Surrogate-model predictions

compound & method & remark & work of separation W$_{sep}$ [J m⁻²] \\
\hline
Pm-3m Po(100) on Fd-3m Si(100) & ML-predicted r²SCAN+rVV10 & this method failed a lab check: work of separation & 1.1 \\
Pd (111) on CaTiO$_3$ (100) & ML-predicted r²SCAN+rVV10 & this method failed a lab check: a work of adhesion's change between two substrates & 1.1 \\
film of tetragonal VNi$_3$ (001) on hexagonal CdS (11-20) & ML-predicted r²SCAN+rVV10 & this method failed a lab check: work of separation & 2.3 \\
Re(0001) on O-ended PtCoO2(0001) (delafossite structure) & ML-predicted r²SCAN+rVV10 & this method has passed no lab check, and failed one on pairs that react & 3.8 \\
I4/mmm TiGa3(001) on Pm-3m LuPd(110) & ML-predicted r²SCAN+rVV10 & - & 2.4 \\
Tl (0001) on InTaO$_4$ (010) & ML-predicted r²SCAN+rVV10 & this method failed a lab check: a work of adhesion's change between two substrates & 0.7 \\
I4/mcm CuAl2(211) on I4/mcm Ta2Ni(101) & ML-predicted r²SCAN+rVV10 & - & 4.4 \\
film of tetragonal BaTiO$_3$ (100) on tetragonal Bi$_2$O$_2$Se (103) & ML-predicted r²SCAN+rVV10 & - & 1.2 \\
film of orthorhombic CrB (010) on cubic Ir (110) & ML-predicted r²SCAN+rVV10 & - & 5.4 \\
film of monoclinic CuAl (10-1) on B2 YbIn (110) & ML-predicted r²SCAN+rVV10 & - & 2.1 \\
film of cubic perovskite SrMnO$_3$ (100) on cubic C (100) & ML-predicted r²SCAN+rVV10 & - & 4.6 \\
film of TiO$_2$ (112) (I4$_1$/amd) on tetragonal Ba$_3$SiO$_5$ (110) & ML-predicted r²SCAN+rVV10 & - & 1.5 \\